Estimated by a model fitted to DFT

crystal & theory & remark & work of separation per unit area [J/m^2] \\
\hline
rhombohedral Ti$_{8}$C$_{5}$(01-12) with a cubic LaSe(100) overlayer & surrogate r²SCAN+rVV10 & - & 1.4 \\
tetragonal Nb$_{5}$Te$_{4}$(110) with a fcc Ag(110) overlayer & surrogate r²SCAN+rVV10 & - & 1.1 \\
orthorhombic Pd$_{7}$Se$_{4}$(110) with a cubic MgAg(110) overlayer & surrogate r²SCAN+rVV10 & - & 2.3 \\
trigonal CaCd$_{2}$As$_{2}$(10-11) with a cubic TiW(111) [bcc (111)] overlayer & surrogate r²SCAN+rVV10 & this method failed a lab check: work of separation & 2.5 \\
triclinic CaGe$_{2}$O$_{5}$(010) with a CsCl-type TmTl(111) overlayer & surrogate r²SCAN+rVV10 & this method failed a lab check: work of separation & 2.1 \\
fcc Ag(111) with a monoclinic NbSb$_{2}$(001) overlayer & surrogate r²SCAN+rVV10 & - & 2 \\
hexagonal InGaO$_{3}$(11-20) with a tetragonal Pb$_{2}$ZrTiO$_{6}$(110) [perovskite (100)] overlayer & surrogate r²SCAN+rVV10 & - & 2.1 \\
R-3m Pt2Te3(0001) on Im-3m Cr(100) & surrogate r²SCAN+rVV10 & - & 1.4 \\
cubic LaRh$_{2}$(100) with a cubic Co$_{2}$MnSi(110) overlayer & surrogate r²SCAN+rVV10 & - & 3.3 \\
fcc Ag(110) with a hexagonal LiPd(0001) overlayer & surrogate r²SCAN+rVV10 & - & 2.1 \\
MAX-phase Zr$_{2}$InN(0001) with an antiperovskite Ti$_{3}$InN(100) overlayer & surrogate r²SCAN+rVV10 & - & 3.8 \\
tetragonal MoO$_{2}$(100) with a tetragonal ZrSiS(001) overlayer & surrogate r²SCAN+rVV10 & - & 0.5 \\
AuCu3-type TmIn$_{3}$(110) with a rock-salt HgPo(100) overlayer & surrogate r²SCAN+rVV10 & - & 1.6 \\
cubic Mo$_{3}$Ga(100) with a hcp Os(0001) overlayer & surrogate r²SCAN+rVV10 & - & 5.1 \\
tetragonal CuGaSe$_{2}$(110) with an ilmenite-type CaSnO$_{3}$(10-14) overlayer & surrogate r²SCAN+rVV10 & - & 1 \\
rhombohedral RbSmS$_{2}$(10-14) with an A15 Nb$_{3}$Te(110) overlayer & surrogate r²SCAN+rVV10 & this method failed a lab check: work of separation & 1.7 \\
hexagonal NiSb(10-10) with a monoclinic CuAl(10-1) overlayer & surrogate r²SCAN+rVV10 & - & 2.3 \\
rhombohedral NiS(10-11) with a Cu3Au-type PaIr$_{3}$(111) overlayer & surrogate r²SCAN+rVV10 & - & 3 \\
P21/c Ca3WO6(10-1) on Fm-3m Ba2MgWO6(110) & surrogate r²SCAN+rVV10 & - & 2.7 \\
orthorhombic HfSi(210) with a D022 NbGa$_{3}$(001) overlayer & surrogate r²SCAN+rVV10 & - & 2.8 \\
cubic Li$_{2}$S(110) with a rhombohedral MnTiO$_{3}$(01-12) overlayer & surrogate r²SCAN+rVV10 & - & 0.9 \\
wolframite InNbO$_{4}$(110) with a cubic HoTl(110) overlayer & surrogate r²SCAN+rVV10 & this method failed a lab check: work of separation & 2.7 \\
hexagonal Ti$_{2}$InN(0001) with a WC-type ZrTe(10-10) overlayer & surrogate r²SCAN+rVV10 & - & 2.5 \\
anti-ThCr2Si2-type Gd$_{2}$BiO$_{2}$(001) with a bcc Li(110) overlayer & surrogate r²SCAN+rVV10 & - & 1.9 \\